Output of a DFT surrogate:

Crystal & Symmetry & Method & ε$_{ion}$ \\
\hline
Li$_{14}$SiPdSe$_{10}$ & P$\bar{1}$, no. 2 & ML-r2SCAN and r2SCAN+rVV10 & 5.7 \\
Ra$_2$Al$_6$In$_3$AgO$_{16}$ & Imma, no. 74 & ML-r²SCAN & 8.8 \\
YRbSe2 & P212121 & ML-r²SCAN & 6.4 \\
BaRhIrO$_6$ & P312, no. 149 & ML-r2SCAN+U and HSE06 & 8.9 \\
NaMgFeF$_6$ & C2/c, no. 15 & ML-r2SCAN+U and HSE06 & 3.80 \\
SrCuGe$_4$O$_{10}$ & I$\bar{4}$2m, no. 121 & ML-r2SCAN and HSE06 & 4.7 \\
KAs4O6Br & P6/mmm & ML-r²SCAN & 8.7 \\
Ba$_3$Ra$_2$In$_{10}$F$_{40}$ & C2/m, no. 12 & ML-r²SCAN & 6.8 \\
CaSc$_2$HfO$_6$ & R3, no. 146 & ML-r²SCAN & 13.0 \\
ZrSnF6 & P-1 & ML-r2SCAN+U and HSE06 & 16.9 \\
Y$_2$Mo$_3$O$_{12}$ (yttrium molybdate) & C2/c, no. 15 & ML-r2SCAN and HSE06 & 8.3 \\
Bi4O4Se3 & Amm2 & ML-r²SCAN & 79 \\
Ba$_{16}$TiSn$_7$O$_{32}$ & C2/m, no. 12 & ML-r²SCAN & 19.8 \\
Mn$_4$Si$_2$B$_3$O$_{14}$ & P$\bar{4}$2m, no. 111 & ML-r2SCAN+U and HSE06 & 5.2 \\
RbFeAs & P4/nmm, no. 129 & ML-r2SCAN+rVV10 and HSE06 & 2.48 \\
MnP2O7 & P21/c & ML-r2SCAN+U and HSE06 & 4.37 \\